I4/mmm Bi2O2Te(101) on P4/mmm Ca3BN3(110) by ML-r2SCAN+rVV10 => interface dipole Δ 1.04 eV